ML-r2SCAN gives the (001) surface of Ge3SbP (space group C2/m) a surface energy of 0.39 J/m2.
ML-r2SCAN gives the MgAuGa(331) surface (space group F$\bar{4}$3m, no. 216) a surface energy of 0.91 J/m2.